{"compound": "Sb3Te", "space_group": "Pm-3n", "method": "ML-r²SCAN", "ZPVE [meV/atom]": 16.1}
{"compound": "ThV₂O₅", "space_group": "Pmmn, orthorhombic", "method": "ML-r2SCAN+U", "ZPVE [meV/atom]": 64.7}
{"compound": "BaNb2O6", "space_group": "C2221", "method": "ML-r²SCAN", "ZPVE [meV/atom]": 64.2}
{"compound": "Ca₃UN₄", "space_group": "Pmn2₁, orthorhombic", "method": "ML-r²SCAN", "ZPVE [meV/atom]": 58.9}
{"compound": "SrZn(CO₃)₂", "space_group": "Pmma, orthorhombic", "method": "ML-r²SCAN", "ZPVE [meV/atom]": 100}
{"compound": "BaCa₂Tl₄B₈S₂₁", "space_group": "Pmn2₁, orthorhombic", "method": "ML-r²SCAN", "ZPVE [meV/atom]": 57.6}
{"compound": "Mn₅Co₃", "space_group": "Amm2, orthorhombic", "method": "ML-r²SCAN", "ZPVE [meV/atom]": 37.9}
{"compound": "Sr₂MnCO₆", "space_group": "I4/m, tetragonal", "method": "ML-r2SCAN+U", "ZPVE [meV/atom]": 78}
{"compound": "VO₃Br", "space_group": "P2₁2₁2₁, orthorhombic", "method": "ML-r2SCAN+rVV10", "ZPVE [meV/atom]": 68.3}
{"compound": "GeC₃O₈", "space_group": "P3₂21, trigonal", "method": "ML-r²SCAN", "ZPVE [meV/atom]": 119}
{"compound": "Sr3BiGdO6", "space_group": "P21/c", "method": "ML-r²SCAN", "ZPVE [meV/atom]": 44.1}
{"compound": "Na2SeS3", "space_group": "C2/c", "method": "ML-r²SCAN", "ZPVE [meV/atom]": 32.3}